Estimates from a network trained on simulations for materials that may not exist (not first-principles results)

Compound & Space group & System & Theory & Result \\
\hline
Ta$_2$Pt$_9$In (001) & P4/mmm & - & ML-RPBE & adsorption energy of CO by RPBE -1.0 eV \\
Ti$_2$GeO$_6$ (001) & Pmma & - & ML-RPBE & adsorption energy of Cl by RPBE 1.4 eV \\
Ti$_2$Si (001) & I4/mmm & - & ML-r2SCAN & adsorption energy of O by r2SCAN -2.1 eV \\
Ag$_3$TaSe$_4$ (110) & Pmn2$_1$ & - & an ML model of the study of adsorption in HSE06+D4 (starting from r²SCAN+rVV10's structures) & adsorption energy of S by HSE06+D4 0.9 eV \\
SrBi2Sb2Se9 & Cmc21 & (100) surface & an ML model of the study of adsorption in HSE06+D4 (starting from r²SCAN's structures) & adsorption energy of H by HSE06+D4 0.4 eV \\
ScZrO$_3$ (10$\bar{1}$0) & R32 & - & an ML model of the study of adsorption in HSE06 (starting from r²SCAN+rVV10's structures) & adsorption energy of H by HSE06 -0.8 eV \\
Si$_6$FeGa (100) & Pm$\bar{3}$ & - & ML-RPBE & adsorption energy of H by RPBE -0.2 eV \\
GaCu$_8$GeAu$_8$ (012) & Pmmm & - & ML-RPBE & adsorption energy of OH by RPBE 0.1 eV \\
TiTaW$_{14}$ (010) & Cmmm & - & ML-r2SCAN & adsorption energy of O by r2SCAN -2.3 eV \\
HfZn$_2$ (021) & Cmcm & - & ML-r2SCAN & adsorption energy of H2O by r2SCAN -0.9 eV \\
BaPt5Si12 & C2/m & (10-1) surface & ML-RPBE & adsorption energy of CO by RPBE -0.7 eV \\
Ti$_6$NiRh$_5$ (011) & Immm & - & ML-r2SCAN & adsorption energy of H by r2SCAN -0.8 eV \\
PdTiAs (001) & I4/mmm & - & ML-RPBE & adsorption energy of OH by RPBE 0.2 eV \\
Y$_7$Te$_2$Se$_6$ (110) & I4/mmm & - & ML-RPBE & adsorption energy of O by RPBE -1.1 eV \\
PrMg$_8$Ni$_7$Ge$_2$N$_2$ (10$\bar{1}$7) & R3m & - & an ML model of the study of adsorption in HSE06+D4 (starting from r²SCAN+rVV10's structures) & adsorption energy of S by HSE06+D4 -2.7 eV \\
MgSi$_2$N$_3$ (010) & Pnma & - & ML-BEEF-vdW, on RPBE's structures & adsorption energy of O by BEEF-vdW -0.5 eV \\